Surrogate-model predictions

formula & symmetry & system & theory & result \\
\hline
monoclinic ZrO2 & P21/c & Be on Zr's site next to C on Zr's site & ML-estimated HSE & binding energy (energy cost of separating the pair) for n-type limit, E$_F$ = E$_c$ -0.65 eV \\
cubic boron nitride & - & B–Li defect pair (B$_{\mathrm{N}}$–Li$_{\mathrm{B}}$) & estimated HSE & binding energy (energy cost of separating the pair) for n-type limit, E$_F$ = E$_c$ -2.76 eV \\
4H-silicon carbide & P6$_3$mc & B–Mg defect pair (B$_{\mathrm{Si}}$–Mg$_{\mathrm{Si}}$) & surrogate HSE & binding energy (energy cost of separating the pair) for B$_{\mathrm{Si}}$′ + Mg$_{\mathrm{Si}}$′′ → (B$_{\mathrm{Si}}$–Mg$_{\mathrm{Si}}$)′′′ -0.86 eV \\
A-type lanthana & - & Fe–vacancy defect pair (Fe$_{\mathrm{La}}$–V$_{\mathrm{La}}$) & ML-HSE & binding energy (energy cost of separating the pair) for Fe$_{\mathrm{La}}$′ + V$_{\mathrm{La}}$′′′ → (Fe$_{\mathrm{La}}$–V$_{\mathrm{La}}$)′′′′ -0.1 eV \\
diamond-cubic germanium & - & Be–Ga defect pair (Be$_{\mathrm{Ge}}$–Ga$_{\mathrm{Ge}}$) & ML-HSE & binding energy (energy cost of separating the pair) for E$_F$ = E$_v$ + E$_g$/2 -0.81 eV \\
MgO & Fm-3m & Li on Mg's site next to interstitial Cr & ML-predicted HSE & binding energy (energy cost of separating the pair) for Li$_{\mathrm{Mg}}$′ + Cr$_{\mathrm{i}}^{×}$ → (Li$_{\mathrm{Mg}}$–Cr$_{\mathrm{i}}$)′ 0.35 eV \\
wurtzite GaN & P63mc & Si on N's site next to interstitial Cl & ML-HSE & binding energy (energy cost of separating the pair) for Si$_{\mathrm{N}}$′ + Cl$_{\mathrm{i}}^{•}$ → (Si$_{\mathrm{N}}$–Cl$_{\mathrm{i}}$)$^{×}$ 1.51 eV \\
tetragonal hafnium orthosilicate & I4$_1$/amd & Mn–Sr defect pair (Mn$_{\mathrm{Hf}}$–Sr$_{\mathrm{Si}}$) & estimated HSE & binding energy (energy cost of separating the pair) for Mn$_{\mathrm{Hf}}^{•}$ + Sr$_{\mathrm{Si}}^{×}$ → (Mn$_{\mathrm{Hf}}$–Sr$_{\mathrm{Si}}$)$^{•}$ 1.3 eV \\